ML estimates for real and hypothetical materials:

ML-hybrid DFT (HSE06) predicts that interstitial oxygen (O_i) in BaHf(PO4)2 (C2/m, monoclinic) (remark: further charges may be stable) has a (+1/0) level relative to the valence band maximum of 1.8 eV.

ML-hybrid DFT (HSE06) gives tin on the barium site (Sn_Ba) in BaSn2P2 (P4_2mc, tetragonal) (remark: further charges may be stable) a (+1/0) level relative to the valence band maximum of 0.1 eV.